Estimates, from a fitted model

For each compound: ML-estimated bandgap [eV]; ML-estimated volume per atom [Å³ per atom]
Ce0.73La0.27O1.95: 3.19 13.84
CuN2C2O2 (space group No. 2): 2.17 13.23
Zn0.96Mn0.04Ga2Se4: 2.43 24.0
Cs2SnBr1.32I4.68 (space group No. 225): 1.44 42.6
Nd(HF)(BF4)2F: 10.14 12.41
Li0.98Zn0.02NbO3: 3.87 10.60
CsHS: 4.45 27.2
Sc0.85Ti0.15CoCa0.01O2 (space group R-3m): 1.98 10.85
Al6Cs2Ge3Te14: 1.49 34.1
GeBr3: 3.85 33.8
In2S0.05O2.95: 3.30 12.93
V1.94Ti0.06Se5: 0.41 20.9
Sr0.1Ca0.9S (space group No. 225): 4.38 23.4
AgVRb2Cl6: 2.32 26.3
Al0.85In0.15As0.77Sb0.23: 1.73 24.8
ScSrNaTe3: 1.68 30.5
Li2Zn0.99Mn0.01SnSe4: 1.95 24.6
Tl0.9In0.8Sn0.2Se2: 1.66 28.4
C8N6Zn: 6.00 16.37
K2Ge2Mo2S2O15: 3.71 14.97
Sm2Sr9O12: 4.86 17.02
HgSb0.6As1.4: 0.55 25.4
CsSn0.02Ge0.98Br3: 2.38 36.0
GdNi2PdF7: 3.93 12.73